Surrogate-model predictions

We ran ML-predicted r²SCAN+rVV10 on the lead(111)–Ti-terminated Ti2GaC(0001) (211 MAX structure) interface (remark: this method has passed no lab check, and failed one on pairs that react) and found that its separation work is 2.8 J/m^2. We ran ML-predicted r²SCAN+rVV10 on a film of Fd-3m LaRu2(100) on P-43m copper niobium sulfide (100) (remark: this method failed a lab check: work of separation) and found that its ideal work of separation (W_sep) is 2.3 J/m^2. When a film of Cmcm indium(I) iodide (001) on Pnnm osmium diantimonide (110) is calculated with ML-predicted r²SCAN+rVV10, the ideal work of separation (W_sep) is 0.8 J/m^2. We ran ML-predicted r²SCAN+rVV10 on R-3m KDyS2(10-14) on C2/m BiSe2(100) and found that its ideal work of separation (W_sep) is 0.6 J/m^2. We ran ML-predicted r²SCAN+rVV10 on a film of I4/mmm K2MgH4(001) on P41212 MgAs4(101) and found that its ideal work of separation (W_sep) is 0.5 J/m^2. When Fm-3m MgO(100) on Cmcm SnSe(111) is calculated with ML-predicted r²SCAN+rVV10, the ideal work of separation (W_sep) is 0.4 J/m^2. We ran ML-predicted r²SCAN+rVV10 on a film of R-3m SrNiF6(11-20) on Fm-3m magnesium silicide (111) and found that its ideal work of separation (W_sep) is 4 J/m^2. We ran ML-predicted r²SCAN+rVV10 on a film of Cmcm zirconium digermanide (010) on Fm-3m scandium dodecaboride (100) and found that its ideal work of separation (W_sep) is 3.3 J/m^2. When P-31c Ti3O(0001) on Fd-3m MgCu2(111) is calculated with ML-predicted r²SCAN+rVV10, the ideal work of separation (W_sep) is 4.3 J/m^2. We ran ML-predicted r²SCAN+rVV10 on La(001) on VSi-ended V3Si(001) (A15 structure) (remark: this method has passed no lab check, and failed one on pairs that react) and found that its separation work is 2.9 J/m^2. When a film of R-3m LiPb(11-20) on F-43m YNiSb(110) is calculated with ML-predicted r²SCAN+rVV10 (remark: this method failed a lab check: work of separation), the ideal work of separation (W_sep) is 1.5 J/m^2. When a film of Pnnm osmium diphosphide (101) on F-43m cadmium selenide (100) is calculated with ML-predicted r²SCAN+rVV10, the ideal work of separation (W_sep) is 1.4 J/m^2. We ran ML-predicted r²SCAN+rVV10 on a film of Fm-3m platinum(111) on Fm-3m ThGe(100) and found that its ideal work of separation (W_sep) is 3.8 J/m^2. We ran ML-predicted r²SCAN+rVV10 on a film of F-43m SiGe(110) on Pbcn bismuth vanadate (010) and found that its ideal work of separation (W_sep) is 1.3 J/m^2. We ran ML-predicted r²SCAN+rVV10 on a film of Cmc21 barium zinc fluoride (010) on P212121 barium metasilicate (001) and found that its ideal work of separation (W_sep) is 0.6 J/m^2. We ran ML-predicted r²SCAN+rVV10 on P-62m TaN(11-20) on Fm-3m NiSi2(110) and found that its ideal work of separation (W_sep) is 1.6 J/m^2. When a film of P42/mnm magnesium antimonate (001) on R-3m barium hexafluorogermanate (01-12) is calculated with ML-predicted r²SCAN+rVV10, the ideal work of separation (W_sep) is 1.1 J/m^2. When a film of P2/c scandium tantalate (110) on R-3c lanthanum aluminate (10-14) is calculated with ML-predicted r²SCAN+rVV10, the ideal work of separation (W_sep) is 2.2 J/m^2. When a film of Cmcm scandium monogermanide (010) on I41/amd tin(100) is calculated with ML-predicted r²SCAN+rVV10, the ideal work of separation (W_sep) is 1.5 J/m^2. We ran ML-predicted r²SCAN+rVV10 on the copper(001)–magnesium titanate (10−14) (ilmenite structure) interface (remark: this method failed a lab check: a work of adhesion's change between two substrates) and found that its separation work is 1 J/m^2. We ran ML-predicted r²SCAN+rVV10 on a film of Pm-3m Mg3NF3(100) on R-3m NaInSe2(10-14) and found that its ideal work of separation (W_sep) is 0.8 J/m^2. We ran ML-predicted r²SCAN+rVV10 on Cmcm YSi(001) on Fd-3m PrMg2(111) and found that its ideal work of separation (W_sep) is 1.8 J/m^2. When a film of P63/mmc cadmium(10-10) on P6/mmm iron monostannide (0001) is calculated with ML-predicted r²SCAN+rVV10, the ideal work of separation (W_sep) is 1.9 J/m^2. When a film of Pm-3m ScRh3(110) on Im-3m potassium(110) is calculated with ML-predicted r²SCAN+rVV10, the ideal work of separation (W_sep) is 1.3 J/m^2. When P-3m1 PtTe2(0001) on Pnma GeS(100) is calculated with ML-predicted r²SCAN+rVV10 (remark: this method failed a lab check: work of separation), the ideal work of separation (W_sep) is 0.4 J/m^2. When a film of I-42d silica(110) on I41/a barium molybdate (101) is calculated with ML-predicted r²SCAN+rVV10, the ideal work of separation (W_sep) is 1.5 J/m^2. We ran ML-predicted r²SCAN+rVV10 on the lanthanum(111)–B-terminated magnesium diboride (10−14) (aluminium diboride structure) interface (remark: this method has passed no lab check, and failed one on pairs that react) and found that its separation work is 2.5 J/m^2. We ran ML-predicted r²SCAN+rVV10 on the iron(110)–ditungsten boride (101) (CuAl2 structure) interface (remark: this method has passed no lab check, and failed one on pairs that react) and found that its separation work is 5 J/m^2. We ran ML-predicted r²SCAN+rVV10 on a film of P63mc magnesium telluride (11-20) on I4/mmm krypton difluoride (101) and found that its ideal work of separation (W_sep) is 3.7 J/m^2. When P6/mmm ThIr5(0001) on P312 SrGeTeO6(11-20) is calculated with ML-predicted r²SCAN+rVV10 (remark: this method failed a lab check: work of separation), the ideal work of separation (W_sep) is 2.9 J/m^2. When I41md TaAs(101) on Fm-3m PtSn2(111) is calculated with ML-predicted r²SCAN+rVV10, the ideal work of separation (W_sep) is 1.4 J/m^2. When a film of Pa-3 ruthenium diselenide (100) on P-3m1 titanium disulfide (0001) is calculated with ML-predicted r²SCAN+rVV10, the ideal work of separation (W_sep) is 0.4 J/m^2.